Machine-learning estimates, not calculations

compound & symmetry & system & method & remark & result \\
\hline
wurtzite BeO & - & nearest-neighbor pair of substitutional boron on the beryllium sublattice and arsenic in place of one beryllium atom & estimated HSE06 & - & charge-conserving binding energy for As_Be(+3) + B_Be(+1) → As_Be–B_Be(+4) -2.05 eV \\
zinc-blende GaAs & - & 1NN complex of the Re_Ga substitutional defect with N substituting for As & ML-predicted HSE06 & - & binding energy (attraction positive) for N_As(0) + Re_Ga(+1) → N_As–Re_Ga(+1) 0.17 eV \\
orthorhombic Si2N2O & - & 1NN complex of a single Cr interstitial with the O-on-N substitution & surrogate HSE06 & shallow levels aren't counted & E_C − ε(0/-1) 2.38 eV \\
polar orthorhombic HfO2 & Pca21 & first-neighbour pair formed by a vacancy on the Hf sublattice and As occupying one O site & surrogate HSE06 & shallow levels aren't counted & transition level above valence band (+1/-1) 2.67 eV \\
AlAs & F-43m & As-site I with an adjacent As vacancy, q = +3, zinc-blende & ML-predicted HSE06 & - & rate-limiting migration barrier 2.93 eV \\
TiO2 & I41/amd & H migration by the interstitial mechanism, anatase, charge -1 & ML-r2SCAN & - & activation energy for migration 0.69 eV \\
GeO2 & P3121 & Ag(i), q = +2, α-quartz & ML-r2SCAN & - & migration barrier 0.26 eV \\
cubic BN & - & complex of an extra, interstitial chlorine atom and a hydrogen interstitial & ML-HSE06 & - & pair binding energy (Cl_i(+1) + H_i(+1) → Cl_i–H_i(+2)) 0.11 eV \\
ZrO2 & - & Fe on interstitial sites carrying total charge 0, tetragonal & ML-predicted r2SCAN & - & migration barrier 1.43 eV \\
α-Al2O3 & - & Cd_Al-V_Al complex & ML-HSE06 & - & fixed-charge binding energy for Cd_Al(-1) + v_Al(-3) → Cd_Al–v_Al(-4) -0.94 eV \\
diamond-cubic Ge & - & Br_Ge substitutional defect immediately neighbouring the P-on-Ge substitution & ML-estimated HSE06 & - & complex binding energy for total charge +2 0.55 eV \\
ZnTe & F-43m & In on Zn's site next to interstitial vanadium (V, which isn't a vacancy) & ML-estimated hybrid DFT (HSE06) & - & binding energy (positive if they attract) (In_Zn(+1) + vanadium_i(+1) → In_Zn–vanadium_i(+2)) -0.18 eV \\
wurtzite AlN & P63mc & As_N-Hf_Al complex & ML-predicted HSE06 & - & energy gain upon As_N(0) + Hf_Al(+1) → As_N–Hf_Al(+1) 0.06 eV \\
ZrSiO4 & I41/amd & complex of F substituting for O and Zn substituting for Si & surrogate HSE06 & shallow levels aren't counted & transition level above valence band (-1/-3) 6.37 eV \\
orthorhombic YF3 & - & Hf_int(+4) & ML-r2SCAN & - & long-range migration barrier 2.33 eV \\
SnO2 & P42/mnm & migration of interstitial Ge, rutile, charge 0 & ML-predicted r2SCAN & - & migration barrier 0.69 eV \\
litharge-type SnO & - & C_O–V_O complex carrying total charge -2 & ML-predicted r2SCAN & - & migration barrier 2.11 eV \\
zinc-blende InP & - & single Li interstitial in the first coordination shell of Ba at a site normally held by In & surrogate HSE06 & - & binding energy for all-neutral constituents 1.57 eV \\
La2O3 & - & Pd atom at an interstitial site [+2], hexagonal & surrogate r2SCAN & - & rate-limiting migration barrier 1.11 eV \\
SiC & P63mc & +1 state of Hf substituting Si and migrating via a Si vacancy, 4H & ML-predicted HSE06 & - & rate-limiting migration barrier 6.15 eV \\
CdTe & - & In interstitial in charge state +1, zinc-blende & ML-predicted HSE06 & - & kinetic barrier to long-range diffusion 0.89 eV \\
orthorhombic NiSi & - & P on Ni moving with a neighbouring V_Ni & estimated r2SCAN & - & migration barrier 2.1 eV \\
C & Fd-3m & single C interstitial with one Y atom in place of a host C atom as its nearest neighbour & surrogate HSE06 & - & stabilization energy of the pair in Y_C(-1) + C_i(-1) → Y_C–C_i(-2) 2.2 eV \\
SrTiO3 & - & mobile interstitial Re with charge +3, tetragonal & surrogate r2SCAN & - & rate-limiting migration barrier 1.99 eV \\
beta-Si3N4 & P63/m & Zr substituting for Si as a nearest neighbour of a single K interstitial & ML-predicted HSE06 & - & pair binding energy for a Fermi level at the valence band's top 0.3 eV \\
CuAu-I ordered InGaAs2 & P-4m2 & Sn_In-Li_i complex, an ordered alloy & ML-predicted HSE06 & - & binding energy (positive if they attract) (between neutral defects) -0.35 eV \\
InGaZnO4 & P2/m & vanadium migration by the interstitial mechanism, ordered crystalline, charge +4 & ML-estimated r²SCAN & - & migration barrier 1.41 eV \\
wurtzite GaN & - & complex of the As_N substitutional defect and Cr at an interstitial site at nearest-neighbour separation & estimated HSE06 & - & E_B (neutral) 0.4 eV \\
SiGe, ordered as zinc blende (the real alloy is random) & - & Au on Si's site next to interstitial Co & surrogate HSE06 & shallow levels aren't counted & 0/-1 ionization level above the VBM 0.62 eV \\
cubic Y2O3 & Ia-3 & Sn on Y's site next to Sn on Y's site & ML-estimated HSE06 & - & stabilization energy of the pair in Sn_Y(-2) + Sn_Y(-1) → Sn_Y–Sn_Y(-3) -0.09 eV \\
β-Ga2O3 & - & Mo on Ga's site next to Mo on Ga's site & ML-estimated HSE06 & - & binding energy (positive if they attract) (between neutral defects) 0.19 eV \\
2H-WSe2 & - & F on Se's site next to Ta on W's site & ML-predicted HSE06 & - & binding energy evaluated at the valence band's top 0.95 eV \\